Estimated by a model fitted to DFT

| crystal | theory | remark | work of separation [J/m²] |
|---|---|---|---|
| I4/mcm Ni2B(101) on I-42d AgAlS2(110) | surrogate r2SCAN+rVV10 | this method failed a lab check: work of separation | 1.7 |
| Fm-3m MgO(100) on I-4m2 KGa3(112) | surrogate r2SCAN+rVV10 | - | 0.5 |